Crystal	Symmetry	Case	Theory	Remark	Result
MgCd2Te3	Cc	interstitial H, in the growth that favours it most	ML-r2SCAN+rVV10 with HSE06 band edges	further charges may be stable	defect formation energy at mid-gap 2.04 eV
GeILaO6	P-31c, no. 163	-	ML-HSE06	-	formation enthalpy -1.66 eV/atom
BN5Si3	P3, no. 143	H at an interstitial site	ML-DD-RSH-CAM	further charges may be stable	(0/1+) thermodynamic transition level above the valence band edge 3.91 eV
Se5Zr3	P21, no. 4	-	ML-r2SCAN+rVV10	-	predicted electronic band gap 0.00 eV
Ni15Al4Sn	P4/mmm	-	ML-r²SCAN	-	predicted electronic band gap 0.00 eV
melt-quenched amorphous Hf0.63Al0.22La0.15O0.726N0.726	-	-	ML-r2SCAN+rVV10	a learned potential made the glass	density 8.16 g/cm^3
NbTe	Cmcm	Te migration by the vacancy mechanism, path: the easiest	ML-r2SCAN on a learned potential's paths	-	migration barrier 1.44 eV
amorphous Si81Li15Co4 oxide	-	-	ML-r2SCAN+rVV10	a learned potential made the glass	Young modulus 66 GPa
CsLi3O10Si4	Cm, no. 8	-	ML-r²SCAN	-	shear elastic modulus 30.8 GPa
AcBiW4	Cmc21, no. 36	-	ML-HSE06	-	predicted electronic band gap 0.00 eV
melt-quenched amorphous Hf0.66Al0.18B0.12La0.04O0.915N0.61	-	-	ML-r²SCAN	a learned potential made the glass	static relative permittivity 19.3
crystalline Ir3Hf on amorphous HfO2	-	-	ML-r²SCAN	a learned potential made the glass	unrelaxed work of separation 3.33 J/m2
I4/mcm Ta5Si3(110) on Fd-3m Lu2Ti2O7(100)	-	-	ML-r2SCAN+rVV10 with HSE06 band edges	this method failed a lab check	electron injection barrier 0.51 eV
BaFe2Ga2GeSe11	P32, no. 145	-	ML-r2SCANh	-	predicted electronic band gap 1.63 eV
W2MoS6	Cm	-	ML-HSE06	-	predicted electronic band gap 1.56 eV
InxAl1−xAs (x = 0.1875)–AlxGa1−xAs (x = 0.625) heterointerface, strained to GaAs (001)	-	-	ML-HSE06 + SOC	this method failed a lab check	Ev(In0.1875Al0.8125As) - Ev(Al0.625Ga0.375As) -0.03 eV